At the ML-r²SCAN+U shifted to the HSE06 gap level, BTiWO6 in C2, #5 shows an E_onset (direct absorption, α = 1/μm) of 1.62 eV.
At the ML-r²SCAN+rVV10 shifted to the HSE06 gap level, BeZnSe2 in Pmn21, #31 shows an E_onset (direct absorption, α = 1/μm) of 3.68 eV.
At the ML-r²SCAN shifted to the HSE06 gap level, KWF5 in C2/c shows an E_onset (direct absorption, α = 1/μm) of 4.83 eV.
According to ML-r²SCAN+rVV10 shifted to the HSE06 gap, C7H6Cl2O3S in P1, #1 has an E_onset (direct absorption, α = 1/μm) of 4.56 eV.
At the ML-r²SCAN shifted to the HSE06 gap+SOC level, Cs14Na3Tl7As7I2Br43 in P3 shows an E_onset (direct absorption, α = 1/μm) of 2.12 eV.
According to ML-r²SCAN shifted to the HSE06 gap, BaTaGaF10 in P2/c, #13 has an E_onset (direct absorption, α = 1/μm) of 8.30 eV.
At the ML-r²SCAN shifted to the HSE06 gap+SOC level, CuGaZn6As2S13 in P31m, #157 shows an E_onset (direct absorption, α = 1/μm) of 1.70 eV.
At the ML-r²SCAN shifted to the HSE06 gap level, Rb2Zn4V4O15 in C2/c shows an E_onset (direct absorption, α = 1/μm) of 4.72 eV.
At the ML-r²SCAN shifted to the HSE06 gap level, Na2SrAl4Si4O16 in Iba2 shows an E_onset (direct absorption, α = 1/μm) of 7.45 eV.
According to ML-r²SCAN+rVV10 shifted to the HSE06 gap, N12H16B2Mg in P21/c, #14 has an E_onset (direct absorption, α = 1/μm) of 6.06 eV.
At the ML-r²SCAN+rVV10 shifted to the HSE06 gap level, CaCs6Br8 in Fm-3m, #225 shows an E_onset (direct absorption, α = 1/μm) of 5.53 eV.
At the ML-r²SCAN+rVV10 shifted to the HSE06 gap level, ScHfBaAs3Se9 in P-1, #2 shows an E_onset (direct absorption, α = 1/μm) of 1.91 eV.
According to ML-r²SCAN+U shifted to the HSE06 gap, MoRb2OF5 in I4mm, #107 has an E_onset (direct absorption, α = 1/μm) of 5.89 eV.
According to ML-r²SCAN+rVV10 shifted to the HSE06 gap, C14H8Se4S6 in P-1, #2 has an E_onset (direct absorption, α = 1/μm) of 1.93 eV.
According to ML-r²SCAN+rVV10 shifted to the HSE06 gap, ordered K0.5Na0.5BaSrI2.5Br2.5 in P21, #4 has an E_onset (direct absorption, α = 1/μm) of 5.22 eV.
According to ML-r²SCAN+U shifted to the HSE06 gap, CeMnCaO4 in Imma, #74 has an E_onset (direct absorption, α = 1/μm) of 2.39 eV.